Estimates from a network trained on simulations for possibly hypothetical materials (not simulated directly)

1. amorphous 81SnO2–11.3MgO–5.1WO3–2.6In2O3 (mol%): ML-r²SCAN with HSE06's shift (remark: a learned potential made the glass; this method failed a lab check) estimated Tauc gap 2.7 eV
2. amorphous 44.9Sc2O3–55.1HfO2 (mol%): ML-r²SCAN with HSE06's shift (remark: a learned potential made the glass; this method failed a lab check) estimated Tauc gap 5.4 eV
3. a-Ge39Ga16Ag8Se37: ML-r²SCAN with HSE06's shift (remark: a learned potential made the glass; this method failed a lab check) estimated Tauc gap 0.5 eV
4. a-La0.45Sr0.34Al0.21O0.532N0.532: ML-r²SCAN with HSE06's shift (remark: a learned potential made the glass; this method failed a lab check) estimated Tauc gap 2.7 eV
5. amorphous Te17Se83: ML-r²SCAN with HSE06's shift (remark: a learned potential made the glass; this method failed a lab check) estimated Tauc gap 1.1 eV
6. a-Al0.63Si0.23Zr0.14O0.674N0.674: ML-r²SCAN with HSE06's shift (remark: a learned potential made the glass; this method failed a lab check) estimated Tauc gap 3.9 eV
7. amorphous 43.1Al2O3–25.7B2O3–14.7Li2O–16.5SiO2 (mol%): ML-r²SCAN with HSE06's shift (remark: a learned potential made the glass; this method failed a lab check) estimated Tauc gap 6.5 eV
8. amorphous 72Ta2O5–28Bi2O3 (mol%): ML-r²SCAN with HSE06's shift (remark: a learned potential made the glass; this method failed a lab check) estimated Tauc gap 4.3 eV
9. amorphous 71.8TiO2–18.6P2O5–9.6Al2O3 (mol%): ML-r²SCAN with HSE06's shift (remark: a learned potential made the glass; this method failed a lab check) estimated Tauc gap 4.2 eV
10. amorphous 63.9La2O3–36.1HfO2 (mol%): ML-r²SCAN with HSE06's shift (remark: a learned potential made the glass; this method failed a lab check) estimated Tauc gap 5.1 eV
11. a-Si0.64B0.36O0.968N0.568: ML-r²SCAN with HSE06's shift (remark: a learned potential made the glass; this method failed a lab check) estimated Tauc gap 5.3 eV
12. amorphous Ge38Se53S9: ML-r²SCAN with HSE06's shift (remark: a learned potential made the glass; this method failed a lab check) estimated Tauc gap 1.4 eV
13. amorphous 41.9Al2O3–45SiO2–13.2B2O3 (mol%): ML-r²SCAN with HSE06's shift (remark: a learned potential made the glass; this method failed a lab check) estimated Tauc gap 6.4 eV
14. a-In30Se35S28Te7: ML-r²SCAN with HSE06's shift (remark: a learned potential made the glass; this method failed a lab check) estimated Tauc gap 1.3 eV
15. amorphous Ta39Mo37Zn24 oxide: ML-r²SCAN with HSE06's shift (remark: a learned potential made the glass; this method failed a lab check) estimated Tauc gap 4.1 eV
16. amorphous 62.6Ga2O3–37.4GeO2 (mol%): ML-r²SCAN with HSE06's shift (remark: a learned potential made the glass; this method failed a lab check) estimated Tauc gap 3.5 eV